Estimates only: a machine-learned model predicted what each named method would give, and no value below is a calculation or measurement. Some random noise has been added.

The estimated r2SCAN+rVV10 functional places the interfacial work of separation (both surfaces relaxed, impurity retained by the one that binds it more strongly) for Al(111) deposited over O at a coverage of 2/3 ML on Ti-ended aluminium diboride-type TiB2(0001) (remark: this method has passed no lab check, and failed one on pairs that react) at about 1.97 J/m2.
Method: estimated r2SCAN; property: interfacial segregation energy; structure: B substituting for Ge at the junction of BaSi and Ge(111) (remark: an idealized interface); value: -0.07 eV.
In the estimated r2SCAN+rVV10 description of the Rh(111)/baddeleyite-type ZrO2(-111) stack with 11.3 Cl atoms per square nanometre between the layers (remark: this method failed a lab check: a work of adhesion's change between two substrates), the relaxed separation work is 0.5 J/m².
Modelling the Mn adatom paired with an added Hf atom on top of the layer at nearest-neighbour distance in monolayer MoTe2 with estimated HSE06, one finds that the binding energy (cost of moving the two defects far apart, all species neutral) is about 1.08 eV.
Next is the V(110)/Zr-ended 211 MAX-type Zr2SnC(0001) stack with H impurities at 1.0e15 cm⁻² between the layers (remark: this method has passed no lab check, and failed one on pairs that react), where estimated r2SCAN+rVV10 puts the relaxed work of separation (impurity left on the energetically preferred surface) at 3.27 J/m².
The neutral-state binding energy for an interstitial C atom and Na on the Ge sublattice on neighbouring sites in SiGe, ordered as zinc blende (the real alloy is random), according to estimated HSE06, is 3.4 eV.
With the estimated r2SCAN+rVV10 functional, the work of separation (relaxed, with the impurity staying on whichever surface gives the lower energy) for Sn(100) in contact with B-ended ScB2(11-21) (aluminium diboride structure) across an interface containing Cl at an areal density of 5.7 nm^-2 (remark: this method has passed no lab check, and failed one on pairs that react) works out to 1.0 J/m2.
Question: For the Sn(100)/W-ended tungsten carbide-type WC(0001) stack with N impurities at 1.1e15 cm⁻² between the layers (remark: not checked against measurements), what is the relaxed interfacial work of separation in estimated r2SCAN? Answer: about 1.15 J/m2.
We report the estimated r2SCAN relaxed separation work (lower of the values for leaving the impurity on the film or on the substrate) for the interface between Cu(111) and ZrC(001) (rock salt structure) containing a sheet density of 9.0e14 Cl atoms per cm² (remark: not checked against measurements) as 0.8 J/m2.
Estimated HSE06 puts the pairwise binding energy for the Ru interstitial and substitutional Li on the Zn site side by side in zinc-blende ZnSe (remark: all defects neutral) at 2.74 eV.
What does estimated HSE06 give for the defect binding energy (pair and separate parts all uncharged, positive means bound) of N at a site normally held by S paired with one H atom adsorbed on the sheet at nearest-neighbour distance in monolayer MoS2? 3.8 eV.
Going by estimated r2SCAN, the interface segregation energy (lowest-energy interface site minus semiconductor bulk site) for Na at an interstitial site at the plane of contact between Gd (hcp) and SiGe(110) (remark: an idealized interface) should be -4.3 eV.
For the energy of segregation (dopant at the optimal interface site minus dopant in the semiconductor) for the B interstitial sitting between the VCoSi film and the SiGe(110) surface (remark: an idealized interface), the estimated r2SCAN value is -4.3 eV.
For reference, the estimated r2SCAN+rVV10 relaxed interfacial work of separation for an overlayer of Nb(110) on tetragonal zirconia-type ZrO2(101) with 5.9e14 atoms/cm² of N at the buried interface (remark: this method failed a lab check: a work of adhesion's change between two substrates) is 2.1 J/m2.
